# Properties predicted by machine learning for materials that may not exist

In0.125Al0.875As/In0.3125Al0.3125Ga0.375P0.875Sb0.125 interface on In0.125Ga0.875As(001) by ML-HSE06 + SOC => estimated band gap Eg of the second layer 1.80 eV
Zn0.125Mg0.875S0.3125Se0.6875/Zn0.5625Cd0.3125Mg0.125Se interface on InP(001) by ML-HSE06 + SOC => estimated band gap Eg of the second layer 2.01 eV
In0.5Ga0.5As/AlAs0.75Sb0.25 on InP(001) by ML-HSE06 + SOC => estimated band gap Eg of the second layer 1.50 eV
In0.1875Ga0.8125Sb/Al0.0625Ga0.9375Sb on GaSb(001) by ML-HSE06 + SOC => estimated band gap Eg of the second layer 0.631 eV
Cd0.625Mg0.375Te/Hg0.375Cd0.625S0.25Te0.75 interface on ZnTe(001) by ML-HSE06 + SOC => estimated band gap Eg of the second layer 0.575 eV
Cd0.625Mg0.375Te/MgTe interface on CdSe0.125Te0.875(001) by ML-HSE06 + SOC => estimated band gap Eg of the second layer 3.02 eV
GaAs0.875Sb0.125/InAs0.8125P0.1875 on AlSb(001) by ML-HSE06 + SOC => estimated band gap Eg of the second layer 0.328 eV
In0.4375Ga0.5625As/Cd0.875Mg0.125S0.875Se0.125 on GaAs(001) by ML-HSE06 + SOC => estimated band gap Eg of the second layer 2.12 eV
ZnS0.25Te0.75/GaAs0.4375Sb0.5625 interface on GaAs(001) by ML-HSE06 + SOC => estimated band gap Eg of the second layer 0.78 eV
In0.3125Ga0.6875As/Al0.5Ga0.5As0.4375Sb0.5625 interface on GaAs(001) by ML-HSE06 + SOC => estimated band gap Eg of the second layer 1.05 eV
Ge/In0.125Ga0.875As interface on GaAs(001) by ML-HSE06 + SOC => estimated band gap Eg of the second layer 1.10 eV
CdTe/MgSe0.25Te0.75 interface on CdTe(110) by ML-HSE06 + SOC => estimated band gap Eg of the second layer 2.46 eV